A fitted model's guesses for real and hypothetical materials.

| Compound | Theory | Remark | Rigid work of separation [J/m^2] |
|---|---|---|---|
| ZrO2 with a crystalline Al3TiN4 overlayer | ML-r2SCAN | a learned potential made the glass | 2.62 |